Values estimated by a neural network

We ran ML-DFT-r2SCAN on SrSn(BO$_3$)$_2$ [R$\bar{3}$, #148] and found that its vibrational Helmholtz free energy at 100 K is 94.9 meV/atom.
When La$_2$Pd$_2$Pt [P4/mbm, #127] is calculated with ML-DFT-r2SCAN, the 633 nm reflectance is 47.6 %.
We ran ML-HSE06 + spin-orbit coupling on the Al$_{0.875}$Ga$_{0.125}$As$_{0.1875}$P$_{0.8125}$–Zn$_{0.125}$Cd$_{0.4375}$Mg$_{0.4375}$S heterointerface on GaAs(001) and found that its predicted E$_g$(Al$_{0.875}$Ga$_{0.125}$As$_{0.1875}$P$_{0.8125}$) is 1.88 eV.
When gold(I) iodide (001) on barium selenide (100) is calculated with ML-r2SCAN+rVV10 with HSE06 band edges, the CBO (AuI relative to BaSe) is -0.69 eV.
We ran ML-DFT-r2SCAN on Be8As4Ir3Pt [Pmm2] and found that its maximum magnetic moment on an individual atom is 0.191 μ_B.
We ran ML-r2SCAN+rVV10 shifted to the HSE06 gap on Sr$_{10}$H$_{13}$Cl$_2$NSe$_4$ [P$\bar{1}$, #2] and found that its real refractive index (589 nm) is 2.02.
We ran ML-r2SCAN + spin-orbit coupling on CsMg$_4$SbTe$_3$ [P4$_2$/mcm, #132] and found that its VB spin splitting is 0.00 meV.
When K2ZrCdC2NO10 [P-4m2] is calculated with ML-r2SCAN+rVV10, the in-plane (ab) electron effective mass is 10.2 m0.
When Cu$_2$Ge$_3$Te$_4$ [C2/m, #12] is calculated with ML-r2SCAN+rVV10, the predicted E$_g$ (with SOC) is 0.17 eV.
We ran ML-DFT-r2SCAN on LiMn$_2$In [Fm$\bar{3}$m, #225] and found that its imaginary dielectric function ε$_2$ (interband only) at 1.5 eV is 18.9.
When ordered MgTe$_{0.75}$S$_{0.25}$ [P$\bar{4}$m2, #115] is calculated with ML-r2SCAN+rVV10, the predicted volume deformation potential of the minimum direct band gap is -2.09 eV.
When Mg$_2$ZnO$_3$ [R3m, #160] is calculated with ML-DFT-r2SCAN, the highest thickness coupling coefficient k_t² is 8.04 %.
When SrPdPt$_2$ [R$\bar{3}$m, #166] is calculated with ML-DFT-r2SCAN, the imaginary relative permittivity (2nk) at 633 nm is 22.4.
We ran ML-HSE06 + spin-orbit coupling on Si0.96875Ge0.03125/GaAs0.3125P0.4375Sb0.25 on Si0.96Ge0.04(110) and found that its predicted E$_g$(GaAs$_{0.3125}$P$_{0.4375}$Sb$_{0.25}$) is 0.71 eV.
When Al incorporated on the Mg sublattice in MgCd$_2$S$_3$ [Imm2, #44] (in the growth that favours it most) is calculated with ML-r2SCAN with HSE06 band edges (remark: further charges may be stable), the defect formation energy ΔH$_D$,q (q = +1, E$_F$ = E$_V$) is -2.13 eV.
When R-3c Ni3C(10-14) on R-3c NaNO3(10-11) is calculated with ML-r2SCAN+rVV10, the interface dipole barrier is 0.75 eV.